Within ML-r2SCAN+rVV10, Bi₄Sb₂S₃ (space group No. 130) is found to have an estimated bandgap energy of 0.00 eV. V₅Mg₂S₈ (space group No. 164) was studied in ML-r²SCAN, where its bulk modulus equals 87 GPa. Within ML-r2SCAN+rVV10, RaLuAgSe3 (space group Cmcm) is found to have a ΔH_f of -1.74 eV/atom. A Zr-for-Lu substitution (ZrLu) in lutetium oxide (space group No. 62) (in the growth that favours it most) was studied in ML-r2SCAN with HSE06 band edges (remark: further charges may be stable), where its E_form (E_F at midgap) equals -1.21 eV. Within ML-r2SCAN+rVV10 with HSE06 band edges, the vanadium vacancy (Vac_V) in VAg₃S₄ (space group No. 31) (in the growth that favours it most) (remark: further charges may be stable) is found to have an E_form (E_F at midgap) of 1.78 eV. Within ML-r2SCAN, quasi-harmonic to first order, RhFe₆Eu₂CN₂ (space group No. 5) is found to have an α_V/3 at 300 K (r2SCAN) of 9.3 ppm/K. Ho2O3 (space group Ia-3) (at 300 K) was studied in ML-r²SCAN, where its lattice thermal conductivity κ_pure of isotopically pure material equals 13.3 W/(m·K). c-BN(110) contacted by HfAl₃ was studied in ML-r²SCAN, where its specific interfacial energy equals 3.26 J/m2. Within ML-r²SCAN, the neutral Au vacancy (VAu) in Ag₃Te₂Pd₂Au₃ (space group No. 197) (Au-rich) is found to have a ΔE_f of 0.43 eV. Within ML-HSE06 + spin-orbit coupling, the interface of In₀.₀₆₂₅Ga₀.₉₃₇₅As₀.₆₈₇₅Sb₀.₃₁₂₅ with InAs₀.₉₃₇₅Sb₀.₀₆₂₅ on GaSb(110) (remark: this method failed a lab check) is found to have a conduction band offset (InAs₀.₉₃₇₅Sb₀.₀₆₂₅ relative to In₀.₀₆₂₅Ga₀.₉₃₇₅As₀.₆₈₇₅Sb₀.₃₁₂₅) of -0.09 eV. Within ML-r²SCAN, the (120) surface plane of SiNi₂B₃Ru₂ (space group No. 31) is found to have a γ_surf of 1.92 J/m2. Within ML-RPBE, the (110) surface plane of AlMo₃GeSi₄ (space group No. 5) is found to have a H adsorption energy (RPBE) of -0.23 eV. Within ML-r2SCAN+rVV10, the (010) surface of Mg5ZnCl12 (space group C2/m) is found to have a γ_surf of 0.38 J/m2. Within ML-r2SCAN+rVV10, the (101) surface plane of Ag₂LiPS₄ (space group No. 82) is found to have a γ_surf of 0.43 J/m2. Br in Ta at 700 K was studied in ML-r²SCAN, where its free energy of solute segregation to grain boundaries equals -1.55 eV. Within ML-r²SCAN, InCaGe₂ (space group No. 164) is found to have an estimated bandgap energy of 0.00 eV. Within ML-r2SCAN+rVV10, WMo₇AgCu₇S₁₆ (space group No. 5) is found to have a ΔH_f of -0.61 eV/atom. Within ML-r2SCAN+rVV10, 69.3TeO₂·15Ta₂O₅·15.7Bi₂O₃ glass (remark: a learned potential made the glass) is found to have an energy of formation of -1.68 eV/atom. R-3m MgAl2Se4(0001) on P42/mnm SnO2(100), fit 3 was studied in ML-r2SCAN+rVV10 (remark: this method failed a lab check), where its work of separation (WoS) equals 0.27 J/m2. GaMg₃Sc₄ (space group No. 123) was studied in ML-r²SCAN, where its shear elastic modulus equals 33.7 GPa. Within ML-r2SCAN+U, RaCo2(PO4)2 (space group P-3) is found to have a shear elastic modulus of 21.1 GPa. 29.6Ta₂O₅·43MgO·18.5La₂O₃·8.9SiO₂ glass was studied in ML-r²SCAN (remark: a learned potential made the glass), where its estimated E_g (with band tails) equals 4.03 eV. In0.0625Al0.75Ga0.1875N/GaN on ZnO(0001) was studied in ML-HSE06 + spin-orbit coupling (remark: this method failed a lab check), where its conduction band offset (GaN relative to In₀.₀₆₂₅Al₀.₇₅Ga₀.₁₈₇₅N) equals -0.69 eV. Hf3Ga2Al2 (space group Immm) was studied in ML-r²SCAN, where its ΔH_f equals -0.49 eV/atom.